{"compound": "hexagonal Sn₅CuSb₃", "space_group": "P6₃/mcm", "method": "ML-r²SCAN", "remark": "without LO-TO splitting", "ω_max(Γ) [cm⁻¹]": 170}
{"compound": "tetragonal MgZnPuO₆", "space_group": "P4bm", "method": "ML-r2SCAN+U", "mh [m₀]": 4.6}
{"compound": "orthorhombic Ca₂AlTiO₅", "space_group": "Ima2", "system": "V_O⁰, O-rich", "method": "ML-r²SCAN", "formation energy E_f [eV]": 6.22}
{"compound": "Co(0001) on Ga2O3(11−20) (corundum structure)", "method": "ML-r2SCAN+rVV10", "remark": "this method failed a lab check", "ideal work of separation [J/m²]": 1.74}
{"compound": "tetragonal Y₂Fe₁₀Co₄B", "space_group": "P4₂/mnm", "system": "V_Y⁰, Y-rich", "method": "ML-r²SCAN", "formation energy E_f [eV]": 3.66}
{"compound": "tetragonal Ag₂Au₄GeSb₃", "space_group": "P4̄m2", "method": "ML-r2SCAN+rVV10", "plasma frequency ωp [eV]": 5.03}
{"compound": "rhombohedral Ti₅Y₂C₃", "space_group": "R3̄m", "method": "ML-r2SCAN, from the Fermi surface", "mean plasma frequency [eV]": 2.68}
{"compound": "Ru₃Hf gate on a-HfO₂, with 4.5 interfacial O atoms per nm²", "method": "ML-r²SCAN", "remark": "a learned potential made the glass; this method failed a lab check", "effective metal work function [eV]": 4.44}
{"compound": "orthorhombic Ga₄Si", "space_group": "Pmma", "system": "(001) surface plane", "method": "ML-RPBE", "surface energy per unit area [J/m²]": 0.33}
{"compound": "InAs₀.₂₅P₀.₇₅/In₀.₄₃₇₅Al₀.₃₁₂₅Ga₀.₂₅As₀.₈₇₅Sb₀.₁₂₅, coherently strained to (001)-oriented In₀.₈₇₅Al₀.₁₂₅As", "method": "ML-HSE06 + spin-orbit coupling", "remark": "this method failed a lab check", "conduction band offset of In₀.₄₃₇₅Al₀.₃₁₂₅Ga₀.₂₅As₀.₈₇₅Sb₀.₁₂₅ with respect to InAs₀.₂₅P₀.₇₅ [eV]": 0.09}
{"compound": "a-HfYON (21.1 at.% Hf, 18.7 at.% Y, 40.4 at.% O and 19.9 at.% N)", "method": "ML-r²SCAN", "remark": "a learned potential made the glass", "DC dielectric constant": 21.5}
{"compound": "CuZn(110)/ScPO₄(100) (zircon type)", "method": "ML-r2SCAN+rVV10", "remark": "this method failed a lab check", "ideal work of separation [J/m²]": 0.55}